Estimates, from a fitted model

Columns: ML-estimated band gap [electron volts]; ML-estimated thermal conductivity k [W/(m K)]; ML-estimated isotropic shear modulus [gigapascals]
La3Si4H4Cl4O4 = 4.12 1.8 18
monoclinic Cs2Hg2.9Co0.1I8 (Cm) = 2.39 0.26 5.1
Li3AlB8S15 = 3.44 3.6 17
BaInGaS4 = 3.49 1.3 20
KSrAg0.02C0.98O3F = 5.81 1.7 23
Pr2Si2S7 = 3.04 1.0 24
In2BeSe4 = 2.09 2.6 22
K5Pt2ICl12 = 1.79 0.60 7.4
InCuGeS4 = 2.22 2.1 23
Ag2Pd0.9Cu0.1O2 = 0.43 1.6 20
Y0.6B1.4S3O12 = 7.39 2.7 21
TmAg2Bi2PS8 = 1.38 0.48 21
Bi0.45Er0.55VO4 = 2.66 2.3 44
tetragonal Ba0.95Sr0.05Cu2B2O6 (I-42m) = 2.26 3.8 28
CdSe0.85S0.15 = 1.75 3.8 16
La2MnNi0.9Zn0.1O6 = 1.48 2.9 68
Ga1.45Sb0.55Te0.15 = 0.61 12 25
TlIrAs2O8 = 1.86 2.9 28
triclinic Eu3LaS3O3 (P-1) = 1.74 2.3 39
CuSbSCl2 = 1.72 1.0 17
BaSb2SiTe6 = 0.75 0.46 13
Al(IO3)3 = 4.26 1.6 25
K2CdSb(SH)S3 = 2.67 0.71 10
HoW0.94Mo0.06N3 = 1.80 5.2 66